Machine-learning estimates, not calculations

P63/mmc Hf(10-11) on P-3m1 PtS2(0001) by estimated r2SCAN+rVV10 (remark: this method failed a lab check: work of separation) → work of separation 3.31 J/m^2
monoclinic Ni3Sn4(20-1)/orthorhombic V3B4(112) interface by estimated r2SCAN+rVV10 → work of separation 2.94 J/m^2